# ML estimates for possibly hypothetical materials (not first-principles results)

At the ML-r²SCAN+rVV10, from the Fermi surface level, NaMnTe2 (space group P-3m1) shows a direction-averaged plasma frequency of 2.50 eV.
At the ML-r²SCAN+rVV10 level, La2TlI2 (space group P-3m1) shows a Drude plasma energy ħΩ_p of 1.91 eV.